Surrogate-model predictions (not first-principles results):

Formula  Symmetry  System  Method  Remark  Result
CdSe (cadmium selenide)  F-43m, no. 216  Cd interstitial (Cd<sub>i</sub>), in the growth that favours it most  ML-r2SCAN with HSE06 band edges  further charges may be stable  formation energy with Fermi level in mid gap 0.4 eV
SnGeO<sub>4</sub>  Cmmm, no. 65  Sb at the Ge position (SbGe)  an ML model of the study of a defect (r2SCAN, against HSE06's band edges, with one trapped carrier's self-interaction removed)  further charges may be stable  defect's formation energy in mid-gap, under the growth that favours it -1.3 eV
Sr<sub>2</sub>Sn  Pnma, no. 62  Cr at the Sr position (CrSr), in the growth that favours it most  ML-r2SCAN with HSE06 band edges  further charges may be stable  formation energy with Fermi level in mid gap 1.4 eV
MgGa2O4  Imma  Al on Mg's site, in the growth that favours it most  ML-r2SCAN with HSE06 band edges  further charges may be stable  formation energy with Fermi level in mid gap -1.4 eV
rhombohedral ErCu3S3  #148  La_Cu, in the growth environment that most promotes this defect  ML-r2SCAN with HSE06 band edges  further charges may be stable  formation energy with Fermi level in mid gap 4.2 eV
GaAl<sub>3</sub>N<sub>4</sub>  P-43m, no. 215  Mn at the Ga position (MnGa), in the growth that favours it most  ML-r2SCAN with HSE06 band edges  further charges may be stable  formation energy with Fermi level in mid gap 1.3 eV
Ca<sub>3</sub>BN<sub>3</sub>  P4/mmm, no. 123  F at an interstitial site (F<sub>i</sub>), in the growth that favours it most  ML-r2SCAN with HSE06 band edges  further charges may be stable  formation energy with Fermi level in mid gap 1.2 eV
KLiCdS2  P3m1  interstitial H  an ML model of the study of a defect (r2SCAN+rVV10, against HSE06's band edges)  further charges may be stable  defect's formation energy in mid-gap, under the growth that favours it 1.4 eV
LaWN3  C2/c  W on La's site, in the growth that favours it most  ML-r2SCAN with HSE06 band edges  further charges may be stable  formation energy with Fermi level in mid gap 2.5 eV
BaF<sub>2</sub> (barium fluoride)  Fm-3m, no. 225  K at the Ba position (KBa), in the growth that favours it most  ML-r2SCAN with HSE06 band edges  further charges may be stable  formation energy with Fermi level in mid gap -1.5 eV
InI (indium(I) iodide)  Pnma, no. 62  Cu at an interstitial site (Cu<sub>i</sub>)  an ML model of the study of a defect (r2SCAN, against HSE06's band edges)  further charges may be stable  defect's formation energy in mid-gap, under the growth that favours it 1.0 eV
Zn<sub>2</sub>V<sub>2</sub>O<sub>7</sub> (zinc pyrovanadate)  C2/c, no. 15  P at the vanadium position (P<sub>V</sub>)  an ML model of the study of a defect (r2SCAN, against HSE06's band edges, with one trapped carrier's self-interaction removed)  further charges may be stable  defect's formation energy in mid-gap, under the growth that favours it 0.3 eV